Estimated by a model fitted to DFT

Calculations on cubic InTe(100)/cubic TmTl(111) with surrogate r2SCAN+rVV10 yield a work of interfacial separation of 1.8 J/m2.

With surrogate r2SCAN+rVV10, we obtain for cubic Al(110)/orthorhombic LaAsTe(101) (remark: this method failed a lab check: work of separation) a work of interfacial separation of 0.8 J/m2.

Calculations on P63/mmc Ti(0001) on Fd-3m ZrW2(110) with surrogate r2SCAN+rVV10 yield a work of interfacial separation of 5 J/m2.

Calculations on tetragonal MnIr(110)/monoclinic Pt6Si5(001) with surrogate r2SCAN+rVV10 yield a work of interfacial separation of 4 J/m2.

With surrogate r2SCAN+rVV10, we obtain for trigonal CaI2(0001)/rhombohedral RbSmSe2(0001) a work of interfacial separation of 0.2 J/m2.

With surrogate r2SCAN+rVV10, we obtain for P-6m2 NbN(10-12) on I41/amd Sn(110) a work of interfacial separation of 2.7 J/m2.

With surrogate r2SCAN+rVV10, we obtain for tetragonal NbIr(101)/orthorhombic LaBO3(011) (remark: this method failed a lab check: work of separation) a work of interfacial separation of 1.8 J/m2.

Calculations on cubic NiSi2(111)/orthorhombic Na2PtO2(001) with surrogate r2SCAN+rVV10 (remark: this method failed a lab check: work of separation) yield a work of interfacial separation of 0.6 J/m2.

Calculations on cubic Fe3Si(110)/tetragonal TaTe4(110) with surrogate r2SCAN+rVV10 yield a work of interfacial separation of 1.5 J/m2.

Calculations on hexagonal NiSb(10-10)/tetragonal NbAs(001) with surrogate r2SCAN+rVV10 yield a work of interfacial separation of 2.6 J/m2.

With surrogate r2SCAN+rVV10, we obtain for Fm-3m Co2MnSi(110) on Fm-3m PtIn2(111) a work of interfacial separation of 2.2 J/m2.

With surrogate r2SCAN+rVV10, we obtain for cubic PdCu3(110)/orthorhombic LiC(011) (remark: this method failed a lab check: work of separation) a work of interfacial separation of 2.1 J/m2.

Calculations on I4/mcm TiSb2(101) on Pm-3m ScAl3(110) with surrogate r2SCAN+rVV10 yield a work of interfacial separation of 2 J/m2.

With surrogate r2SCAN+rVV10, we obtain for tetragonal Gd2BiO2(001)/orthorhombic Pd3Te2(021) a work of interfacial separation of 2.4 J/m2.

Calculations on the Os(0001)–ruthenium diboride-structured OsB2(210) interface with surrogate r2SCAN+rVV10 (remark: this method has passed no lab check, and failed one on pairs that react) yield a work of separation (WoS) of 4.2 J/m2.

Calculations on F-43m GaAs(110) on Ia-3 Pr2O3(110) with surrogate r2SCAN+rVV10 yield a work of interfacial separation of 1.4 J/m2.

Calculations on orthorhombic YGe3(001)/cubic KZnF3(100) with surrogate r2SCAN+rVV10 (remark: this method failed a lab check: work of separation) yield a work of interfacial separation of 1 J/m2.

Calculations on P6/mmm TaB2(10-11) on R3m MoS2(0001) with surrogate r2SCAN+rVV10 (remark: this method failed a lab check: work of separation) yield a work of interfacial separation of 0.5 J/m2.

With surrogate r2SCAN+rVV10, we obtain for hexagonal Pt2B(10-10)/hexagonal Ti2AlC(0001) a work of interfacial separation of 5.4 J/m2.

Calculations on C2/m Pt3Si(10-1) on I-4 Zr3Te(110) with surrogate r2SCAN+rVV10 yield a work of interfacial separation of 5.2 J/m2.

With surrogate r2SCAN+rVV10, we obtain for cubic Cu(100)/monoclinic Nb2Se(100) a work of interfacial separation of 2.2 J/m2.

Calculations on rhombohedral Sb2Te3(0001)/cubic C(111) with surrogate r2SCAN+rVV10 yield a work of interfacial separation of 1.5 J/m2.

Calculations on cubic Cu(100)/tetragonal SrZnF4(001) with surrogate r2SCAN+rVV10 (remark: this method failed a lab check: work of separation) yield a work of interfacial separation of 0.5 J/m2.

Calculations on orthorhombic Li2PdO2(011)/orthorhombic CaNb2O4(010) with surrogate r2SCAN+rVV10 yield a work of interfacial separation of 1.3 J/m2.